- Y3SnCN (space group P-3m1), neutral missing N atom, N-rich chemical potentials: ML-DFT-r2SCAN ΔEf 4.17 eV
- Cu2SiIrPd7Pt6 (space group P3m1): ML-DFT-r2SCAN Drude plasma frequency 4.71 eV
- amorphous Sb23Sn23Si9Se45: an ML model of a learned potential mass per unit volume 5.07 g cm⁻³
- ordered Mg0.5Cd0.5Cu2GeSe2S2 (space group P-1): ML-r²SCANh static εr 10.3
- ZnO(000-1)/α-FeSi2 interface: ML-DFT-r2SCAN energy per unit interface area -2.12 J/m2
- C16H6Cu2N16 (space group P-62m), vacancy-mediated Cu self-diffusion, ion charge: 3, path: the easiest: ML-r²SCAN on a learned potential's paths migration energy barrier 1.31 eV
- amorphous B49Lu25Si17Mg9 oxide: ML-r²SCAN+rVV10 (remark: a learned potential made the glass) formation energy -2.99 eV atom⁻¹
- lanthanum zirconium scandium antimonide (LaZr2Sc7Sb10) (space group Immm), (010) face: ML-r²SCAN+rVV10 WF 4.01 eV
- Nb3Rh intermetallic (space group P4/mmm): ML-DFT-r2SCAN Drude plasma frequency 5.19 eV
- Be(BH4)F (space group P2_12_12): ML-r²SCAN+rVV10 E_form -0.87 eV atom⁻¹
- CrIr3Ni intermetallic (space group Cm): ML-DFT-r2SCAN Drude plasma frequency 3.65 eV
- 1L-SnO on a RuAl(110) electrode: ML-r²SCAN+rVV10 with HSE06 band edges (remark: this method failed a lab check) φBn 1.87 eV
- Mn3Cr2Te2RuSe6 (space group P4/mmm): ML-DFT-PBEsol electron-phonon resistivity at 300 K 80 μΩ cm
- C22H18O6 (space group C2/m): ML-DFT-r2SCAN E_form -0.24 eV atom⁻¹
- SnAs (space group P4/mmm), (110) surface: ML-DFT-r2SCAN WF 4.39 eV
- tin zirconium oxide (SnZr3O8) (space group I-42m): ML-DFT-HSE06 (remark: without LO-TO splitting) maximum zone-center phonon frequency (no LO-TO splitting) 724 cm⁻¹
- ordered Si0.25Sn0.5Ge0.25 (space group Pnma), (001) face: ML-DFT-r2SCAN WF 4.42 eV
- aluminum rhodium telluride (AlRh4Te) (space group P4mm): ML-DFT-r2SCAN E_form -0.43 eV atom⁻¹
- rhombohedral Bi2Te3(0001) covered by rhombohedral CaPdF6(01-12): ML-r²SCAN+rVV10 (remark: this method failed a lab check) work of separation per unit area 0.24 J/m2
- amorphous Al49Ti42As9 oxide: ML-DFT-HSE06 (remark: a learned potential made the glass) predicted band gap including tail states 4.21 eV
- LaScO3/La0.5Y0.5InO3 on PrScO3(001): an ML model of a dielectric-dependent hybrid with spin–orbit coupling (remark: this method failed a lab check) barrier height for holes going from the first layer to the second layer -0.16 eV
- crystalline WZrN2 on amorphous HfSiO4 with 7 O/nm² between them: ML-DFT-r2SCAN (remark: a learned potential made the glass; this method failed a lab check) effective work function of the metal on the dielectric 4.89 eV
- Ge0.78125Si0.21875/Si heterostructure (substrate: Si0.375Ge0.625(001)): ML-HSE06 with spin–orbit coupling (remark: this method failed a lab check) barrier height for electrons going from the first layer to the second layer -0.68 eV
- LiSc7Pt4 (space group P-6m2): ML-DFT-r2SCAN modulus of rigidity 21.8 GPa